Cr2O2(TeO3) [P-1, No. 2], (001)-oriented surface / ML-r2SCAN+U / ionization potential (IP): 4.56 eV
AgGeSbSe3 [Cc], (13-3) surface / ML-r2SCAN+rVV10 / ionization potential (IP): 5.19 eV
CaAgScSe3(100) surface [Cmcm, No. 63] / ML-DFT-r2SCAN / ionization potential (IP): 5.16 eV
Mn3VS4(211) surface [Pm-3m, No. 221] / ML-r2SCAN+rVV10 / ionization potential (IP): 4.74 eV
PrTe2I2(001) surface [C2/m, No. 12] / ML-r2SCAN+rVV10 (remark: 4f levels left out) / ionization potential (IP): 5.65 eV
SrCuSbS3(10-1) surface [P21/m, No. 11] / ML-DFT-r2SCAN / ionization potential (IP): 3.81 eV
KAu2NbSe4 [Ama2], (010) surface / ML-r2SCAN+rVV10 / ionization potential (IP): 4.89 eV
Th2CoO5(121) surface [I4/m, No. 87] / ML-DFT-r2SCAN / ionization potential (IP): 4.83 eV
Mg2SeTe(11-20) surface [R3m, No. 160] / ML-r2SCAN+rVV10 / ionization potential (IP): 5.98 eV
AgMgGaTe3 [Cm], (100) surface / ML-r2SCAN+rVV10 / ionization potential (IP): 5.35 eV
Rb5La2BiSe6S5(100) surface [P21/m, No. 11] / ML-r2SCAN+rVV10 / ionization potential (IP): 4.10 eV
In6WO12(21-34) surface [R-3, No. 148] / ML-r2SCAN+rVV10 / ionization potential (IP): 6.42 eV
MgCuGe2O6(101) surface [C2/c, No. 15] / ML-DFT-r2SCAN / ionization potential (IP): 6.63 eV
mercury(II) oxide(213) surface [I4/mmm, No. 139] / ML-DFT-r2SCAN / ionization potential (IP): 5.86 eV
BeZn3Si4As8(130) surface [C222, No. 21] / ML-DFT-r2SCAN / ionization potential (IP): 5.26 eV
La2CuGaS5(010) surface [Cmc21, No. 36] / ML-DFT-r2SCAN / ionization potential (IP): 5.44 eV